Hf5AlSi2 [I4/mcm]
functional: ML-r2SCAN meta-GGA
cohesive energy with spin-orbit coupling: 6.08 eV/atom

Ta2Te2S [P2_1/m]
functional: ML-r2SCAN meta-GGA
cohesive energy with spin-orbit coupling: 5.06 eV/atom

Hf6MgSi2NiPd9 [Amm2]
functional: ML-r2SCAN meta-GGA
cohesive energy with spin-orbit coupling: 5.45 eV/atom

CoSn8Au3 [Fm-3m]
functional: ML-r2SCAN meta-GGA
cohesive energy with spin-orbit coupling: 3.33 eV/atom

Cu3SbTe3 [Pm]
functional: ML-r2SCAN meta-GGA
cohesive energy with spin-orbit coupling: 2.89 eV/atom

Co3NiSn3Po4H [P3]
functional: ML-r2SCAN+rVV10
cohesive energy with spin-orbit coupling: 3.16 eV/atom

Ti4Cu3Ir [Cmmm]
functional: ML-r2SCAN meta-GGA
cohesive energy with spin-orbit coupling: 4.91 eV/atom

Cs2(SeH)Cl [P2_1/m]
functional: ML-r2SCAN+rVV10
cohesive energy with spin-orbit coupling: 2.95 eV/atom